Output of a DFT surrogate for known or invented materials (not calculations):

crystal & symmetry & case & theory & remark & result \\
\hline
C$_{10}$H$_7$Cl$_2$NO & P$\bar{1}$ & oxygen vacancy & an ML model of the study of a defect (r2SCAN+rVV10, against HSE06's band edges) & further charges may be stable & formation energy of the defect with the Fermi level at mid-gap, under growth conditions that favour it 1.16 eV \\
Pb$_3$SnSe$_4$ & P4/mmm & tin vacancy, under the most favorable growth conditions for the defect & ML-r2SCAN+rVV10 with HSE06 band edges & further charges may be stable & ΔH$_f$ (E$_F$ = E$_{VBM}$ + E$_g$/2) -0.34 eV \\
ordered Ge$_{0.0625}$Si$_{0.9375}$S$_2$ & I$\bar{4}$ & interstitial nitrogen & an ML model of the study of a defect (r2SCAN, against HSE06's band edges) & further charges may be stable & formation energy of the defect with the Fermi level at mid-gap, under growth conditions that favour it 3.07 eV \\
CdGaSbSe & R3m & zinc atom occupying a gallium lattice site, under the most favorable growth conditions for the defect & ML-r2SCAN+rVV10 with HSE06 band edges & further charges may be stable & ΔH$_f$ (E$_F$ = E$_{VBM}$ + E$_g$/2) 0.45 eV \\
K2Be2PoTeS & P-1 & Te vacancy, in the growth that favours it most & ML-r2SCAN with HSE06 band edges & further charges may be stable & ΔH$_f$ (E$_F$ = E$_{VBM}$ + E$_g$/2) 2.28 eV \\
Cu$_2$SiSeS$_2$ & Imm2 & aluminum atom occupying a sulfur lattice site, under the most favorable growth conditions for the defect & ML-r2SCAN with HSE06 band edges & further charges may be stable & ΔH$_f$ (E$_F$ = E$_{VBM}$ + E$_g$/2) 3.00 eV \\
Sn$_4$OF$_6$ & P2$_1$2$_1$2$_1$ & interstitial hydrogen & an ML model of the study of a defect (r2SCAN, against HSE06's band edges) & further charges may be stable & formation energy of the defect with the Fermi level at mid-gap, under growth conditions that favour it 1.32 eV \\
BaLa2ZnS5 & I4/mcm & F on S's site, in the growth that favours it most & ML-r2SCAN with HSE06 band edges & further charges may be stable & ΔH$_f$ (E$_F$ = E$_{VBM}$ + E$_g$/2) 0.04 eV \\
Hg$_2$Si$_2$Sb$_3$P & C2 & silicon vacancy, under the most favorable growth conditions for the defect & ML-r2SCAN with HSE06 band edges & further charges may be stable & ΔH$_f$ (E$_F$ = E$_{VBM}$ + E$_g$/2) 1.19 eV \\
YAgTe$_2$ & P$\bar{4}$2$_1$m & phosphorus atom occupying a tellurium lattice site, under the most favorable growth conditions for the defect & ML-r2SCAN+rVV10 with HSE06 band edges & further charges may be stable & ΔH$_f$ (E$_F$ = E$_{VBM}$ + E$_g$/2) 0.73 eV \\
ZnGa$_4$As$_4$S & R3m & europium atom occupying a zinc lattice site, under the most favorable growth conditions for the defect & ML-r2SCAN with HSE06 band edges & further charges may be stable & ΔH$_f$ (E$_F$ = E$_{VBM}$ + E$_g$/2) 1.66 eV \\
C$_{12}$H$_{10}$O$_2$ & P$\bar{1}$ & carbon vacancy, under the most favorable growth conditions for the defect & ML-r2SCAN+rVV10 with HSE06 band edges & further charges may be stable & ΔH$_f$ (E$_F$ = E$_{VBM}$ + E$_g$/2) 0.40 eV \\
Tl$_2$Pd$_3$PtS$_6$ & P$\bar{3}$m1 & sulfur vacancy, under the most favorable growth conditions for the defect & ML-r2SCAN with HSE06 band edges & further charges may be stable & ΔH$_f$ (E$_F$ = E$_{VBM}$ + E$_g$/2) 1.43 eV \\
MgS & F-43m & Cu on Mg's site, in the growth that favours it most & ML-r2SCAN with HSE06 band edges & further charges may be stable & ΔH$_f$ (E$_F$ = E$_{VBM}$ + E$_g$/2) 0.64 eV \\
TeS2 & R-3m & interstitial H, in the growth that favours it most & ML-r2SCAN+rVV10 with HSE06 band edges & further charges may be stable & ΔH$_f$ (E$_F$ = E$_{VBM}$ + E$_g$/2) 0.41 eV \\
Sr4GeN4 & C2/c & B on Ge's site & an ML model of the study of a defect (r2SCAN, against HSE06's band edges) & further charges may be stable & formation energy of the defect with the Fermi level at mid-gap, under growth conditions that favour it 1.67 eV \\
BaNd$_2$S$_4$ & I$\bar{4}$2d & antimony atom occupying a sulfur lattice site & an ML model of the study of a defect (r2SCAN+rVV10, against HSE06's band edges) & further charges may be stable & formation energy of the defect with the Fermi level at mid-gap, under growth conditions that favour it 1.53 eV \\
HgCd$_2$Se$_3$ & Cc & carbon atom occupying a selenium lattice site, under the most favorable growth conditions for the defect & ML-r2SCAN+rVV10 with HSE06 band edges & further charges may be stable & ΔH$_f$ (E$_F$ = E$_{VBM}$ + E$_g$/2) 4.98 eV \\
LaCuO2 & R-3m & Mg on La's site, in the growth that favours it most & ML-r2SCAN with HSE06 band edges & further charges may be stable & ΔH$_f$ (E$_F$ = E$_{VBM}$ + E$_g$/2) 1.36 eV \\
BN & P6$_3$mc & silicon atom occupying a nitrogen lattice site & an ML model of the study of a defect (r2SCAN+rVV10, against HSE06's band edges) & further charges may be stable & formation energy of the defect with the Fermi level at mid-gap, under growth conditions that favour it 8.23 eV \\
Al$_5$As$_3$S$_3$ & Pmm2 & nitrogen atom occupying a sulfur lattice site, under the most favorable growth conditions for the defect & ML-r2SCAN with HSE06 band edges & further charges may be stable & ΔH$_f$ (E$_F$ = E$_{VBM}$ + E$_g$/2) 1.77 eV \\
La3AgIn2Se8 & Pmc21 & V on La's site & an ML model of the study of a defect (r2SCAN, against HSE06's band edges) & further charges may be stable & formation energy of the defect with the Fermi level at mid-gap, under growth conditions that favour it 1.47 eV \\
orthorhombic BaGe$_2$ & - & lutetium atom occupying a germanium lattice site, under the most favorable growth conditions for the defect & ML-r2SCAN with HSE06 band edges & further charges may be stable & ΔH$_f$ (E$_F$ = E$_{VBM}$ + E$_g$/2) 2.32 eV \\
ZnSnO$_3$ & R3c & zinc antisite on the tin site, under the most favorable growth conditions for the defect & ML-r2SCAN with HSE06 band edges & further charges may be stable & ΔH$_f$ (E$_F$ = E$_{VBM}$ + E$_g$/2) 2.97 eV \\
ordered Sn$_{0.5}$Ge$_{0.5}$O$_2$ & Cmmm & antimony atom occupying a germanium lattice site & an ML model of the study of a defect (r2SCAN, against HSE06's band edges) & further charges may be stable & formation energy of the defect with the Fermi level at mid-gap, under growth conditions that favour it -1.29 eV \\
CaCo$_2$O$_4$ & Pnma & lithium atom occupying a calcium lattice site, under the most favorable growth conditions for the defect & ML-r2SCAN with HSE06 band edges & further charges may be stable & ΔH$_f$ (E$_F$ = E$_{VBM}$ + E$_g$/2) 0.50 eV \\
BP & P6$_3$mc & germanium atom occupying a boron lattice site, under the most favorable growth conditions for the defect & ML-r2SCAN with HSE06 band edges & further charges may be stable & ΔH$_f$ (E$_F$ = E$_{VBM}$ + E$_g$/2) 2.11 eV \\
AgZnPS$_4$ & Pna2$_1$ & nitrogen atom occupying a sulfur lattice site, under the most favorable growth conditions for the defect & ML-r2SCAN with HSE06 band edges & further charges may be stable & ΔH$_f$ (E$_F$ = E$_{VBM}$ + E$_g$/2) 1.76 eV \\
Cd5ZnO6 & C2/m & interstitial Mo & an ML model of the study of a defect (r2SCAN, against HSE06's band edges) & further charges may be stable & formation energy of the defect with the Fermi level at mid-gap, under growth conditions that favour it -1.36 eV \\
Y$_2$O$_2$Te & I4/mmm & nitrogen atom occupying a tellurium lattice site, under the most favorable growth conditions for the defect & ML-r2SCAN with HSE06 band edges & further charges may be stable & ΔH$_f$ (E$_F$ = E$_{VBM}$ + E$_g$/2) 2.29 eV \\
foordite SnNb$_2$O$_6$ & - & indium atom occupying a tin lattice site, under the most favorable growth conditions for the defect & ML-r2SCAN with HSE06 band edges & further charges may be stable & ΔH$_f$ (E$_F$ = E$_{VBM}$ + E$_g$/2) 0.98 eV \\
CaBi2Nb2O9 & I41/amd & Ca on Bi's site, in the growth that favours it most & ML-r2SCAN with HSE06 band edges & further charges may be stable & ΔH$_f$ (E$_F$ = E$_{VBM}$ + E$_g$/2) 0.34 eV \\